Estimated by a model fitted to DFT

monoclinic HfO2 [P21/c], Na_i interstitial beside scandium on the hafnium site by estimated HSE06 -> binding energy (positive if they attract) (Sc_Hf(-1) + Na_i(+1) → Sc_Hf–Na_i(0)) 0.53 eV
Si, W interstitial [0], diamond-cubic by estimated r2SCAN -> activation energy for migration 1.95 eV
SiGe, Zr atom at an interstitial site in the +2 charge state, ordered zinc-blende by estimated r2SCAN -> migration enthalpy 1.83 eV
ZnSe [F-43m], -2 state of Zn-site Nb with an adjacent Zn vacancy, zinc-blende by estimated r2SCAN -> migration enthalpy 1.64 eV